Surrogate-model predictions

ML-estimated HSE06 predicts that Ge on Si's site next to Mg on C's site in 4H-SiC (space group P63mc) has a binding energy (positive if they attract) (Ge_Si(0) + Mg_C(+1) → Ge_Si–Mg_C(+1)) of 0.34 eV.